# Surrogate-model predictions for possibly hypothetical materials (not simulated directly)

With ML-DFT (r2SCAN), we obtain for Na4AgI5 in Immm, No. 71 an E(VB) − E(VB−1) of 0.036 eV.